At the ML-r²SCAN level, Cu$_{3}$N$_{3}$Nb$_{4}$Zr$_{2}$ (C2/c) shows a Drude plasma energy ħΩ_p of 2.37 eV.

According to ML-r²SCAN, RaMg5Bi2O2N6 (Pc) (remark: without LO-TO splitting) has a highest optical phonon frequency at Γ of 735 1/cm.

According to ML-r²SCAN, a (100)-oriented Nb$_{2}$Zr$_{3}$ surface (Cmcm) has a WF of 3.40 eV.

According to ML-r²SCAN, a (010)-oriented C$_{9}$GeSi$_{8}$ surface (Imm2) has an IP of 5.56 eV.

At the ML-r²SCAN level, CrP$_{2}$RhY (Imm2) shows an estimated bandgap energy of 0.00 eV.

At the ML model of a learned potential level, glassy P$_{0.12}$Te$_{0.88}$ shows a mass density ρ$_{m}$ of 5.68 g/cc.

At the ML-RPBE level, a (110)-oriented C$_{19}$H$_{11}$NO$_{3}$ surface (P-1) shows a H adsorption energy (RPBE) of 0.18 eV.

According to ML-r²SCAN, the neutral point defect $\mathrm{V_{Ni}}$ in trinickel aluminide (Pm-3m) (Ni-rich growth conditions) has a defect formation energy of 1.79 eV.

According to ML-HSE, a (111)-oriented AsTe$_{2}$ surface (C2/m) (from the bulk band edges) has an IP of 4.93 eV.

At the ML-r²SCAN level, a (0001)-oriented CaHfNbO$_{10}$RhRu surface (P-31c) shows a surface energy of 0.59 J/m^2.

According to ML-r²SCAN with HSE06 band edges, B on Si's site in Cu2MgSiSe3S (Cm) (remark: further charges may be stable) has a transition level ε(0/-) measured from the VBM of 0.20 eV.

At the ML-PBE0 level, zinc indate (P4$_{1}$22) (remark: without LO-TO splitting) shows a highest optical phonon frequency at Γ of 635 1/cm.